Estimates, from a fitted model

Columns: ML-estimated static dielectric constant; ML-estimated formation enthalpy [eV atom⁻¹]; ML-estimated high-frequency permittivity; ML-estimated bulk modulus [GPa]; ML-estimated thermal conductivity [W/(m K)]
LuBiO3 (space group Pnma) = 38.2 -2.52 5.3 100 1.52
SeO = 8.1 -0.55 4.5 18.6 3.74
NaAlCl4O12 = 5.5 -0.61 2.6 21.4 1.69
Zn₂CaTeO₆ = 12.4 -1.99 3.5 134 3.03
Zn₂Al₃RhO₈ = 9.2 -2.57 3.7 201 4.88
TlH₃ = 16.5 0.32 5.1 19.0 3.28
TaN₀.₀₅Cl₄.₉₅ = 5.7 -1.41 3.8 10.9 0.93
Sr₃GaRhO₆ = 11.8 -2.52 4.3 138 1.78
Dy₂V₄SiS₁₅ = 11.7 -1.17 7.3 42.6 1.52
Ce₂Si₃O₉ = 9.1 -3.48 2.9 97 3.05
Ga₀.₁Al₀.₉As = 10.5 -0.57 8 74 22.4
Fe₄Ge₃O₁₂ (space group No. 220) = 12.6 -1.80 4.3 136 6.4
Bi₀.₆Fe₁.₄O₃ = 16.9 -1.55 5.3 91 3.57
Ca₃MnPdO₇ = 15.6 -2.36 5.3 144 2.16
Cs₂Mg₃Ti₆Mn₃S₁₉ = 17.6 -1.46 6.4 36.7 1.01
LiMg₄B₃O₉ = 8.3 -2.93 2.7 110 3.90
Sr2NdNbS6 = 28.2 -1.93 7.3 66 0.88
RbMgVO4 = 7.0 -2.66 2.9 45.4 2.04
YbAsO₄·H₂O = 9.6 -2.09 3.0 80 3.38
Ca₄YFe₃O₁₀ = 18.5 -2.75 4.4 138 3.91
DyNbTiO₆ (space group No. 62) = 30.2 -3.36 4.9 152 2.07
Al₂FeSe₄ = 9.2 -0.89 6.0 40.6 2.94
NdLuO3 = 24.0 -3.83 4.2 159 2.43
SmTiNbO₆ = 33.5 -3.35 4.9 145 2.05